Estimated by a model fitted to DFT

Fm-3m Ac(110) on Fd-3m Si(111)
functional: ML-estimated r2SCAN+rVV10
remark: this method failed a lab check: work of separation
work of separation W_sep: 2.49 J m⁻²

film of AgAlTe2 (110) on AlSb (110)
functional: ML-estimated r2SCAN+rVV10
work of separation W_sep: 1.13 J m⁻²

film of Cu6Sn5 (001) on Sb2Te (0001)
functional: ML-estimated r2SCAN+rVV10
work of separation W_sep: 0.82 J m⁻²

film of Li (110) on KTbS2 (10-14)
functional: ML-estimated r2SCAN+rVV10
remark: this method failed a lab check: work of separation
work of separation W_sep: 1 J m⁻²

film of RbLuSe2 (0001) on ZnSe (111)A
functional: ML-estimated r2SCAN+rVV10
work of separation W_sep: 0.32 J m⁻²

film of Ni2Ge (001) on Li3As (0001)
functional: ML-estimated r2SCAN+rVV10
remark: this method failed a lab check: work of separation
work of separation W_sep: 1.92 J m⁻²

P-3m1 CaMg2Sb2(0001) on P-3m1 Mg3Sb2(10-11)
functional: ML-estimated r2SCAN+rVV10
work of separation W_sep: 0.95 J m⁻²

film of PdGa (100) on Sr2TiO4 (001)
functional: ML-estimated r2SCAN+rVV10
remark: this method failed a lab check: work of separation
work of separation W_sep: 0.91 J m⁻²